Estimates for ideal, clean interfaces

When Ti3SiC2(0001) with a PtGe(011) overlayer is calculated with ML-predicted r2SCAN+rVV10, the interface separation energy is 3.77 J m⁻². When P-6m2 LiPd(10-10) on Cmcm ZrTe5(010) is calculated with ML-predicted r2SCAN+rVV10, the interface separation energy is 1.4 J m⁻². When the calcite-type MgCO3(10−14)–Ag(001) interface is calculated with ML-predicted r2SCAN+rVV10 (remark: this method failed a lab check: a work of adhesion's change between two substrates), the work of interfacial separation per unit area is 0.47 J m⁻². We ran ML-predicted r2SCAN+rVV10 on Nb4O5(101) with a CuAu(110) overlayer and found that its interface separation energy is 2.21 J m⁻². We ran ML-predicted r2SCAN+rVV10 on Cu3Ge(100) with a TaS2(0001) overlayer and found that its interface separation energy is 0.97 J m⁻². We ran ML-predicted r2SCAN+rVV10 on P63mc CdS(0001)A on R-3m Bi2GeTe4(0001) and found that its interface separation energy is 0.26 J m⁻². We ran ML-predicted r2SCAN+rVV10 on Hf3Ge2(100) with a Ta3Al2C(100) overlayer and found that its interface separation energy is 4.87 J m⁻². We ran ML-predicted r2SCAN+rVV10 on TaC(100) with a V3S(110) overlayer and found that its interface separation energy is 3.79 J m⁻². We ran ML-predicted r2SCAN+rVV10 on CuZn(110) on MgF2(100) (rutile structure) (remark: this method failed a lab check: a work of adhesion's change between two substrates) and found that its work of interfacial separation per unit area is 0.28 J m⁻². When Rb2S3(010) with a LaZn(110) overlayer is calculated with ML-predicted r2SCAN+rVV10 (remark: this method failed a lab check: work of separation), the interface separation energy is 2.46 J m⁻². We ran ML-predicted r2SCAN+rVV10 on LaRh2(110) with an Al(111) overlayer and found that its interface separation energy is 3.54 J m⁻². We ran ML-predicted r2SCAN+rVV10 on CdF2(110) with a GdGaO3(001) overlayer and found that its interface separation energy is 1.8 J m⁻². We ran ML-predicted r2SCAN+rVV10 on Pnma InSbS3(001) on P63/mmc BaAgP(0001) and found that its interface separation energy is 0.8 J m⁻². When Cu(100) with a Pt2Si(101) overlayer is calculated with ML-predicted r2SCAN+rVV10, the interface separation energy is 2.98 J m⁻². When Si(111) with a TaN(10-11) (P-6m2) overlayer is calculated with ML-predicted r2SCAN+rVV10 (remark: this method failed a lab check: work of separation), the interface separation energy is 3.31 J m⁻². When 6H SiC(0001)B with a LaPd3(111) overlayer is calculated with ML-predicted r2SCAN+rVV10 (remark: this method failed a lab check: work of separation), the interface separation energy is 3.96 J m⁻². We ran ML-predicted r2SCAN+rVV10 on cubic HfO2(110) with a V3Sb(100) overlayer (remark: this method failed a lab check: work of separation) and found that its interface separation energy is 1.88 J m⁻². When Ca3PN(110) with a Pt(111) overlayer is calculated with ML-predicted r2SCAN+rVV10 (remark: this method failed a lab check: work of separation), the interface separation energy is 1.76 J m⁻². We ran ML-predicted r2SCAN+rVV10 on orthorhombic CaSnO3(010) with a ThN(100) overlayer (remark: this method failed a lab check: work of separation) and found that its interface separation energy is 3.39 J m⁻². When Fm-3m Rh(111) on R-3m SrCN2(01-12) is calculated with ML-predicted r2SCAN+rVV10 (remark: this method failed a lab check: work of separation), the interface separation energy is 1.17 J m⁻². We ran ML-predicted r2SCAN+rVV10 on Sc(0001) on MoC(10−10) (tungsten carbide structure) (remark: this method has passed no lab check, and failed one on pairs that react) and found that its work of interfacial separation per unit area is 5.33 J m⁻². We ran ML-predicted r2SCAN+rVV10 on Na(111) with a Pd3Sn(111) overlayer and found that its interface separation energy is 1.5 J m⁻². When cubic HfO2(111) with a CsAgO(110) overlayer is calculated with ML-predicted r2SCAN+rVV10, the interface separation energy is 0.42 J m⁻². We ran ML-predicted r2SCAN+rVV10 on RbTmS2(10-14) with a CuInSe2(110) overlayer and found that its interface separation energy is 0.51 J m⁻².